ML-DFT (r2SCAN) predicts that a (111)-oriented surface of Li3FeP2 (space group Ia-3) has an ionization potential of 3.5 eV.
ML-r2SCAN+U gives MnNb2CoHg2O10 (space group Cm) a predicted band gap of 1.1 eV.
ML-HSEsol gives Cd24Zn8O31Se (space group R3m) a predicted band gap of 1.0 eV.
ML-DFT (r2SCAN) predicts that LiSmS2 (space group I41/amd) has a mean lattice thermal conductivity with one isotope of each element at 300 K by the Boltzmann equation in r2SCAN of 2.1 W/(m K).
ML-r2SCAN+rVV10 gives a-Si0.75La0.13B0.12O0.56N0.876 (remark: a learned potential made the glass) a density of 3.3 g/cm³.
ML-r2SCAN+rVV10 predicts that ZnCd6Ge2Te9 (space group P4/mnc) (remark: without LO-TO splitting) has a highest zone-center phonon frequency of 186 cm⁻¹.
ML-r2SCAN+D3 predicts that a-As23Sb9Se24S44 (remark: a learned potential made the glass) has a formation energy of 0.0 eV/atom.
ML-DFT (r2SCAN) predicts that yttrium in rhodium at 600 K has a free energy of segregation to grain boundaries of -1.2 eV.
ML-r2SCAN+rVV10 with HSE06 band edges predicts that ML MoTe2 supported on Mo(111) (remark: this method failed a lab check) has an electron barrier of 0.6 eV.
ML-DFT (r2SCAN) gives a (101)-oriented surface of U2Al3AsW2 (space group Pm) a surface energy of 1.6 J/m².
an ML model of a dielectric-dependent hybrid + spin-orbit coupling predicts that LaScO3/PbZrxHf1−xO3 (x = 0.75) (substrate: SrHfO3(001)) (remark: this method failed a lab check) has a hole barrier from the first layer into the second of -0.8 eV.
ML-DFT (r2SCAN) predicts that Sb14PtRu (space group Cmmm) has a formation energy of 0.0 eV per atom.
ML-r2SCAN+rVV10 predicts that ZnS(10-10) (P63mc) [4H polytype]/CdS(110) (F-43m) (remark: this method failed a lab check) has a work of separation of 0.6 J/m².
ML-HSE06 + spin-orbit coupling gives InxGa1−xAs (x = 0.625)/GaAs1−xSbx (x = 0.6875) (substrate: InP(110)) (remark: this method failed a lab check) an electron barrier from the first layer into the second of 0.6 eV.
ML-DFT (r2SCAN) predicts that La2Pd4RhSn3 (space group P-4m2) has a plasma frequency of 3.6 eV.
ML-DFT (r2SCAN) gives CuBe2GaSe4 (space group I-42m) an electronic permittivity by r2SCAN of 7.0.
ML-DFT (r2SCAN) predicts that a-SiO2/(Ho,Al)Ox/a-HfO2 (Ho:Al = 75:25 in the interlayer) (remark: a learned potential made the glass; this method failed a lab check; the HfO2 is largely crystalline) has a threshold shift of -0.26 V.
ML-r2SCAN+rVV10 predicts that a single boron impurity atom in Bi (space group R-3m) has a heat of solution from its element of 3.0 eV.
an ML model of a dielectric-dependent hybrid + spin-orbit coupling gives β-Al0.75In0.25GaO3/β-Al1.25In0.5Ga0.25O3 on β-Al0.5Ga1.5O3(010) (remark: this method failed a lab check) an electron barrier from the first layer into the second of -0.2 eV.
ML-HSE06 + spin-orbit coupling gives MgS/In0.3125Al0.1875Ga0.5P (substrate: In0.5625Al0.4375P(001)) (remark: this method failed a lab check) a hole barrier from the first layer into the second of -2.0 eV.
ML-r2SCAN+rVV10 predicts that Bi2Ta3S6 (space group P63/mcm) has a formation energy of -1.0 eV per atom.
ML-DFT (r2SCAN) gives the CrSi–Si(100) interface, with interfacial Li an interface energy of 1.4 J/m².
ML-r2SCAN+rVV10 predicts that a-Ge41Al29Si30 (remark: a learned potential made the glass) has a formation energy of 0.1 eV/atom.
ML-hybrid DFT (HSE06) gives Sn2C(AlO3)2 (space group R-3c) a predicted band gap of 3.4 eV.
ML-DFT (r2SCAN) predicts that Mo3Ga on c-BN(110) has an interface energy of 4.0 J/m².
ML-r2SCAN+U predicts that CrP3O9 (space group P-6c2) has a mean electron effective mass of 18 electron masses.
ML-r2SCAN+rVV10 with HSE06 band edges gives ML ZrSe2 supported on ZrTe2 (remark: this method failed a lab check) an electron barrier of 0.3 eV.
ML-DFT (r2SCAN) gives a neutral vacant nitrogen site in KVN2 (space group Pbca) (N-rich) a formation energy of 2.8 eV.
ML-r2SCAN+rVV10 gives amorphous 32.8Al2O3–40SiO2–19.2Y2O3–8B2O3 (mol%) (remark: a learned potential made the glass) a formation energy of -3.2 eV/atom.
ML-hybrid DFT (HSE06) predicts that Na5Ag3Zr4O12 (space group C2/m) has a static dielectric constant of 14.
ML-DFT (r2SCAN) gives the amorphous HfSiO4/AuNb interface (remark: a learned potential made the glass; this method failed a lab check) an effective work function of 4.5 eV.
ML-DFT (r2SCAN) predicts that La5Y2BiO13 (space group P21/c) has a formation energy of -3.3 eV per atom.